# A fitted model's guesses

BaGa3Pd (space group C2) was studied in ML-r²SCAN, where its daylight transmission at 10 nm thickness equals 25.1 %.
Si3B2Pd4Ru5 (space group P4/mmm) was studied in ML-r²SCAN, where its optical absorption per unit volume of a small spherical particle in water between 400 and 700 nm equals 12.7 μm²/μm³.
SrSn(010) on an α-W(110) substrate was studied in ML-r²SCAN+rVV10, where its closest atomic contact across the interface equals 2.93 Å.
Within ML-r²SCAN+rVV10 and r²SCAN, Ag2In2Te3S (space group C2) is found to have an average LO phonon energy of 21.9 meV.
CaGa4Rh5 (space group P4/mmm) was studied in ML-r²SCAN, where its bulk modulus B equals 159 GPa.
Within ML-r²SCAN, PdInF6 (space group P-1) is found to have a band-gap shift per unit pressure of -2 meV/GPa.
Within ML-r²SCAN, Y4Cr4Fe3CoSi8 (space group Cm) is found to have a transverse speed of sound of 3.92 km/s.
Within ML-r²SCAN, Rh5CoIn6 (space group P2/m) is found to have a spectral reflectance R(λ) at 450 nm of 43.6 %.
Within ML-r²SCAN, Y8Zr2PSe6O3 (space group Pm) is found to have an unscreened Drude plasma energy of 1.99 eV.
SbAuCu2Si (space group I4mm) was studied in ML-r²SCAN, where its optical absorption per unit volume of a small spherical particle in water between 700 and 1350 nm equals 4.94 μm²/μm³.
Within ML-HSE, Y11RuF36 (space group P1) is found to have a reflectance R (hν < E_g) of 0.0500.
La3Pt2Ge3 (space group Cmcm) was studied in ML-r²SCAN, where its ε″ (interband, 5 eV) equals 9.2.